Estimated by a model fitted to DFT

surrogate HSE06 predicts that a nearest-neighbor pair of C on the Si site and As at a Zr site in zircon, ZrSiO4 (remark: shallow levels aren't counted) has a +1/-1 transition level relative to the CBM (downward) of 2.8 eV.

estimated HSE06 gives a complex of Be on the Si site and a N atom occupying an O site in low quartz (SiO2) (remark: shallow levels aren't counted) a transition level below conduction band (+2/+1) of 6.73 eV.

surrogate HSE06 predicts that the Ca-on-Be substitution adjacent to Ga on the Be sublattice in wurtzite BeO (remark: shallow levels aren't counted) has a transition level below conduction band (+1/-1) of 2.48 eV.

estimated HSE06 gives O on the C site next to a Pd atom occupying a C site in diamond (remark: shallow levels aren't counted) a depth of the -1/-2 level below the CBM of 1.03 eV.

ML-estimated HSE06 gives a complex of P at an O site and Zr at an Y site in bixbyite Y2O3 (remark: shallow levels aren't counted) a ε(0/-1) measured down from the conduction band edge of 0.34 eV.

surrogate HSE06 predicts that the nearest-neighbour pair of an interstitial H atom and Mo substituting for In in bixbyite In2O3 (remark: shallow levels aren't counted) has a depth of the +3/+2 level below the CBM of 0.62 eV.

ML-estimated HSE06 gives Zn on the Zr sublattice and the Sr-on-Hf substitution on neighbouring sites in HfZrO4 [Pc] (an ordered alloy) (remark: shallow levels aren't counted) an energy of the +1/0 transition below the conduction band bottom of 4.96 eV.

surrogate HSE06 predicts that one Pt atom in place of a host C atom and one Mg atom in place of a host Si atom side by side in 4H-SiC (remark: shallow levels aren't counted) has a charge transition level (0/-1) below the conduction band minimum of 1.26 eV.

ML-HSE06 gives Sb replacing a Zr atom next to Ta on the Zr site in monoclinic ZrO2 [P21/c] (remark: shallow levels aren't counted) a 0/-1 thermodynamic level below the CBM of 0.47 eV.

ML-estimated HSE06 predicts that Mg on Al's site next to interstitial Na in α-Al2O3 (remark: shallow levels aren't counted) has a +1/0 thermodynamic level below the CBM of 7.74 eV.

estimated HSE06 gives the Co interstitial next to Hf occupying one Al site in wurtzite AlN (remark: shallow levels aren't counted) a +2/+1 level below the conduction band minimum of 2.03 eV.

surrogate HSE06 gives the first-neighbour pair formed by a single Te atom replacing S and Al substituting for W in bulk 2H-WS2 (remark: shallow levels aren't counted) a distance of the -1/-2 level below the conduction band of 0.91 eV.